Estimated by a model fitted to DFT

Hf2S (10-12) [P63/mmc]/P (010) [Cmce]
functional: ML-estimated r2SCAN+rVV10
remark: this method failed a lab check: work of separation
work of separation: 2.8 J m-2

Immm V3B4(110) on P42/mnm CrO2(110)
functional: ML-estimated r2SCAN+rVV10
work of separation: 3.3 J m-2

NbB2 (10-11) [P6/mmm]/Mo3B2 (110) [P4/mbm]
functional: ML-estimated r2SCAN+rVV10
work of separation: 5.3 J m-2

VNi3 (001) [I4/mmm]/SnO2 (100) [P42/mnm]
functional: ML-estimated r2SCAN+rVV10
remark: this method failed a lab check: work of separation
work of separation: 3.9 J m-2

MoTe2 (0001) [P63/mmc]/K2PdCl6 (111) [Fm-3m]
functional: ML-estimated r2SCAN+rVV10
work of separation: 0.3 J m-2

C (0001) [P63/mmc]/LaGa2 (0001) [P6/mmm]
functional: ML-estimated r2SCAN+rVV10
work of separation: 1.5 J m-2

CrB (111) [Cmcm]/GaN (10-10) [P63mc]
functional: ML-estimated r2SCAN+rVV10
remark: this method failed a lab check: work of separation
work of separation: 2.3 J m-2

Ti3AlC (110) [Pm-3m]/Nb2Se3 (10-1) [P21/m]
functional: ML-estimated r2SCAN+rVV10
work of separation: 2.8 J m-2

NbIr (101) [P4/mmm]/Ta5Si3 (101) [I4/mcm]
functional: ML-estimated r2SCAN+rVV10
work of separation: 4.8 J m-2

ZrW2 (100) [Fd-3m]/Ta2Se (001) [P4/nmm]
functional: ML-estimated r2SCAN+rVV10
work of separation: 1.9 J m-2

CdZnTe2 (100) [P-4m2] [zincblende (110)]/ZnTe (110) [F-43m]
functional: ML-estimated r2SCAN+rVV10
work of separation: 0.9 J m-2

CoGe2 (201) [Cmce]/LiTl (110) [Pm-3m]
functional: ML-estimated r2SCAN+rVV10
work of separation: 1.5 J m-2

GeTe (100) [Fm-3m]/RbDyS2 (0001) [R-3m]
functional: ML-estimated r2SCAN+rVV10
work of separation: 0.2 J m-2

Fm-3m LuS(100) on I-42d CuInS2(101)
functional: ML-estimated r2SCAN+rVV10
remark: this method failed a lab check: work of separation
work of separation: 1.6 J m-2

Ni3B (010) [Pnma]/WC (11-20) [P-6m2]
functional: ML-estimated r2SCAN+rVV10
work of separation: 5 J m-2

Mo (100) [Im-3m]/CdS (11-20) [P63mc]
functional: ML-estimated r2SCAN+rVV10
remark: this method failed a lab check: work of separation
work of separation: 2.3 J m-2

TaN (10-10) [P-6m2]/Co2MnGe (111) [Fm-3m]
functional: ML-estimated r2SCAN+rVV10
work of separation: 2.9 J m-2

LaPd3 (100) [Pm-3m]/PtSi (100) [Pnma]
functional: ML-estimated r2SCAN+rVV10
work of separation: 3.6 J m-2

LiTl (110) [Pm-3m]/Na3P (0001) [P63/mmc]
functional: ML-estimated r2SCAN+rVV10
remark: this method failed a lab check: work of separation
work of separation: 0.6 J m-2

Ti6O (10-10) [P-31c]/ZnWO4 (010) [P2/c]
functional: ML-estimated r2SCAN+rVV10
remark: this method failed a lab check: work of separation
work of separation: 2.9 J m-2

Os (0001)/Ti-terminated Ti3SiC2 (0001) (312 MAX type)
functional: ML-estimated r2SCAN+rVV10
remark: this method has passed no lab check, and failed one on pairs that react
work of separation: 5.7 J m-2

Ti3AlN (110) [Pm-3m]/RbSmSe2 (0001) [R-3m]
functional: ML-estimated r2SCAN+rVV10
remark: this method failed a lab check: work of separation
work of separation: 0.5 J m-2

Fm-3m LuS(100) on I4/mmm TaNi2(001)
functional: ML-estimated r2SCAN+rVV10
work of separation: 2.4 J m-2

I4/mmm K2HgO2(110) on P63mc CdSe(10-10)
functional: ML-estimated r2SCAN+rVV10
work of separation: 0.5 J m-2